Machine-learning estimates, not calculations

| formula | method | remark | ideal work of separation [J m-2] |
|---|---|---|---|
| trigonal SrMg2N2 (0001)/orthorhombic KO (111) | ML-predicted r2SCAN+rVV10 | - | 0.29 |
| cubic ZrO2 (110)/rhombohedral MnTiO3 (01-12) | ML-predicted r2SCAN+rVV10 | - | 2.11 |
| fcc Al (110)/cubic ScPt3 (111) | ML-predicted r2SCAN+rVV10 | - | 3.44 |
| tetragonal YSi2 (001)/half-Heusler ZrCoBi (100) | ML-predicted r2SCAN+rVV10 | this method failed a lab check: work of separation | 2.51 |
| cubic SrMg (100)/cubic HfO2 (111) | ML-predicted r2SCAN+rVV10 | this method failed a lab check: work of separation | 1.08 |
| Pm-3m KMgF3(110) on Cmc21 Sr2Nb2O7(010) | ML-predicted r2SCAN+rVV10 | - | 0.83 |
| orthorhombic Pt2Ge3 (001)/orthorhombic IrGe (001) | ML-predicted r2SCAN+rVV10 | - | 3.24 |
| Ir (111) on top of TaN-terminated Ta2N (−12−11) | ML-predicted r2SCAN+rVV10 | this method has passed no lab check, and failed one on pairs that react | 5.24 |
| orthorhombic NiSi (111)/hexagonal Zr (10-11) | ML-predicted r2SCAN+rVV10 | - | 4.85 |
| cubic Yb (100)/cubic RbCl (100) | ML-predicted r2SCAN+rVV10 | this method failed a lab check: work of separation | 0.26 |
| tetragonal CuAu (101)/L12 NbIr3 (100) | ML-predicted r2SCAN+rVV10 | - | 3.86 |
| cubic RbCl (100)/cubic Mg3NF3 (100) | ML-predicted r2SCAN+rVV10 | - | 0.39 |
| Re (0001) on top of Y-terminated YB2 (0001) | ML-predicted r2SCAN+rVV10 | this method has passed no lab check, and failed one on pairs that react | 3.38 |
| orthorhombic YGe (010)/trigonal Te (10-10) | ML-predicted r2SCAN+rVV10 | this method failed a lab check: work of separation | 1.6 |
| Fm-3m NbN(100) on I4/m Ta4N5(001) | ML-predicted r2SCAN+rVV10 | - | 4.04 |
| P63/mmc Ti2InN(0001) on Fd-3m YRh2(100) | ML-predicted r2SCAN+rVV10 | - | 4.2 |